Estimated by a model fitted to DFT

1. baddeleyite (zirconium(IV) oxide), Cl-for-O substitution neighboring a Nb-for-Zr substitution: estimated HSE06 hybrid DFT binding energy of the complex for Fermi level at the host's own trapped hole's level (energy released on pairing) -0.42 eV
2. 2H-WSe2 (space group P63/mmc), N on Se's site next to Si on Se's site: ML-estimated HSE06 hybrid DFT binding energy of the complex for N_Se¹⁻ + Si_Se¹⁻ -> (N_Se–Si_Se)²⁻ (energy released on pairing) -0.12 eV
3. alpha-quartz GeO2 (space group P3121), Y on Ge's site next to interstitial vanadium (V, which isn't a vacancy): ML-HSE06 hybrid DFT binding energy of the complex for Y_Ge¹⁻ + vanadium_i⁰ -> (Y_Ge–vanadium_i)¹⁻ (energy released on pairing) 0.78 eV
4. diamond cubic elemental silicon, Pd on a lattice site neighboring Sb on a lattice site: ML-estimated HSE06 hybrid DFT binding energy of the complex for Pd_Si¹⁻ + Sb_Si¹⁺ -> (Pd_Si–Sb_Si)⁰ (energy released on pairing) 0.56 eV
5. sapphire (aluminum(III) oxide), C-for-Al substitution neighboring an In-for-Al substitution: ML-estimated HSE06 hybrid DFT binding energy of the complex for C_Al³⁻ + In_Al⁰ -> (C_Al–In_Al)³⁻ (energy released on pairing) 0.65 eV
6. 4H-carborundum (space group P63mc), Cl-for-C substitution neighboring a N-for-C substitution: ML-HSE06 hybrid DFT binding energy of the complex for Cl_C¹⁺ + N_C¹⁺ -> (Cl_C–N_C)²⁺ (energy released on pairing) -0.07 eV
7. wurtzite beryllium monoxide (space group P63mc), As-for-Be substitution neighboring a B-for-Be substitution: ML-HSE06 hybrid DFT binding energy of the complex for Fermi level at the valence band maximum (energy released on pairing) -2.05 eV
8. beta-gallium sesquioxide, Mg-for-Ga substitution neighboring a C interstitial defect: ML-HSE06 hybrid DFT binding energy of the complex for Fermi level at the host's own trapped hole's level (energy released on pairing) 0.6 eV
9. c-boron nitride, N on the B site neighboring a Cr interstitial defect: ML-HSE06 hybrid DFT binding energy of the complex for neutral pair from neutral constituents (energy released on pairing) 4.03 eV
10. zinc blende gallium(III) antimonide (space group F-43m), C-for-Sb substitution neighboring a Sn-for-Ga substitution: estimated HSE06 hybrid DFT binding energy of the complex for neutral pair from neutral constituents (energy released on pairing) 1.1 eV
11. cubic boron monoarsenide (space group F-43m), La-for-B substitution neighboring a N-for-As substitution: ML-predicted HSE06 hybrid DFT binding energy of the complex for Fermi level at the valence band maximum (energy released on pairing) 1.43 eV
12. indium gallium zinc oxide (InGaZnO4) (space group P2/m), N-for-O substitution neighboring a Cr interstitial defect, alloy with ordered site occupancy: ML-predicted HSE06 hybrid DFT binding energy of the complex for N_O⁴⁺ + Cr_i³⁺ -> (N_O–Cr_i)⁷⁺ (energy released on pairing) -2.28 eV
13. 2H-aluminium nitride, B-for-Al substitution neighboring a Cl-for-N substitution: surrogate HSE06 hybrid DFT binding energy of the complex for B_Al⁰ + Cl_N¹⁺ -> (B_Al–Cl_N)¹⁺ (energy released on pairing) 1.41 eV
14. monoclinic hafnium(IV) oxide (space group P21/c), Mn-for-Hf substitution neighboring a Si-for-Hf substitution: ML-estimated HSE06 hybrid DFT binding energy of the complex for Mn_Hf¹⁺ + Si_Hf¹⁺ -> (Mn_Hf–Si_Hf)²⁺ (energy released on pairing) 0.49 eV
15. zinc-blende GaP (space group F-43m), Se on P's site next to Ti on Ga's site: estimated HSE06 hybrid DFT binding energy of the complex for Se_P¹⁺ + Ti_Ga⁰ -> (Se_P–Ti_Ga)¹⁺ (energy released on pairing) 0.21 eV
16. C-type scandium sesquioxide, Be-for-Sc substitution neighboring a vanadium interstitial defect: ML-HSE06 hybrid DFT binding energy of the complex for Be_Sc¹⁻ + vanadium_i²⁺ -> (Be_Sc–vanadium_i)¹⁺ (energy released on pairing) 1.73 eV
17. bixbyite diindium trioxide, Na-for-In substitution neighboring an O interstitial: ML-HSE06 hybrid DFT binding energy of the complex for Fermi level at the host's own trapped hole's level (energy released on pairing) 1.63 eV
18. α-gallium mononitride, N interstitial neighboring an O interstitial defect: ML-predicted HSE06 hybrid DFT binding energy of the complex for Fermi level at the valence band maximum (energy released on pairing) 1.35 eV
19. zinc blende aluminium arsenide, P-for-Al substitution neighboring a Ni interstitial defect: ML-predicted HSE06 hybrid DFT binding energy of the complex for neutral pair from neutral constituents (energy released on pairing) 0.58 eV
20. diamond-cubic germanium (space group Fd-3m), As on a lattice site neighboring Zn on a lattice site: ML-predicted HSE06 hybrid DFT binding energy of the complex for Fermi level in the middle of the gap (energy released on pairing) 0.87 eV
21. beta-trisilicon tetranitride, Ti-for-Si substitution neighboring a Zr-for-Si substitution: ML-HSE06 hybrid DFT binding energy of the complex for Ti_Si¹⁻ + Zr_Si⁰ -> (Ti_Si–Zr_Si)¹⁻ (energy released on pairing) 0.21 eV
22. rhombohedral lanthanum aluminium oxide, Lu-for-La substitution neighboring a Cr interstitial defect: ML-estimated HSE06 hybrid DFT binding energy of the complex for Lu_La⁰ + Cr_i⁰ -> (Lu_La–Cr_i)⁰ (energy released on pairing) 0.31 eV
23. ceria (ceric oxide) (space group Fm-3m), O on the Ce site neighboring a Ce vacancy: estimated HSE06 hybrid DFT binding energy of the complex for O_Ce⁰ + V_Ce⁰ -> (O_Ce–V_Ce)⁰ (energy released on pairing) 1.37 eV
24. rutile SnO2 (space group P42/mnm), Li on Sn's site next to a vacancy of O: surrogate HSE06 hybrid DFT binding energy of the complex for Li_Sn⁰ + V_O²⁺ -> (Li_Sn–V_O)²⁺ (energy released on pairing) 1.5 eV
25. zinc blende indium monophosphide (space group F-43m), Sb-for-In substitution neighboring a K interstitial defect: ML-estimated HSE06 hybrid DFT binding energy of the complex for Sb_In¹⁺ + K_i¹⁺ -> (Sb_In–K_i)²⁺ (energy released on pairing) -0.25 eV
26. HfZrO4 (space group Pc), Si on O's site next to interstitial N, an ordered alloy: ML-predicted HSE06 hybrid DFT binding energy of the complex for Si_O¹⁺ + N_i¹⁻ -> (Si_O–N_i)⁰ (energy released on pairing) 2.13 eV
27. sphalerite zinc telluride, Cl-for-Te substitution neighboring a F interstitial defect: surrogate HSE06 hybrid DFT binding energy of the complex for Cl_Te¹⁺ + F_i¹⁻ -> (Cl_Te–F_i)⁰ (energy released on pairing) 0.8 eV
28. zinc blende gallium monoarsenide, B-for-Ga substitution neighboring a Zr-for-Ga substitution: ML-HSE06 hybrid DFT binding energy of the complex for Fermi level at the valence band maximum (energy released on pairing) 0.03 eV
29. magnesium monoxide (MgO) (space group Fm-3m), Sn-for-Mg substitution neighboring an O vacancy: ML-predicted HSE06 hybrid DFT binding energy of the complex for Fermi level at the valence band maximum (energy released on pairing) -1.95 eV
30. CuAu-type In0.5Ga0.5As, La-for-Ga substitution neighboring a Sc-for-Ga substitution, alloy with ordered site occupancy: ML-predicted HSE06 hybrid DFT binding energy of the complex for La_Ga⁰ + Sc_Ga⁰ -> (La_Ga–Sc_Ga)⁰ (energy released on pairing) -0.02 eV
31. α-quartz silicon(IV) oxide (space group P3221), Na-for-Si substitution neighboring a K interstitial defect: ML-HSE06 hybrid DFT binding energy of the complex for Na_Si²⁻ + K_i¹⁺ -> (Na_Si–K_i)¹⁻ (energy released on pairing) 3.12 eV
32. A-lanthanum sesquioxide, Cu-for-La substitution neighboring a La vacancy: ML-estimated HSE06 hybrid DFT binding energy of the complex for neutral pair from neutral constituents (energy released on pairing) 1.01 eV